Values estimated by a neural network for known or invented materials (not calculations).

NdSbO4 [P2/c] | ML-r2SCAN | modulus of rigidity: 66 GPa
Y3Hf2Nb3Fe8 [P4/mmm] | ML-r2SCAN | predicted energy gap: 0.00 eV
Ca2MgAg6 [P-3m1] | ML-r2SCAN | predicted energy gap: 0.00 eV
Sr2MgCo3Ge4 [P-4m2] | ML-r2SCAN | plasma frequency: 2.35 eV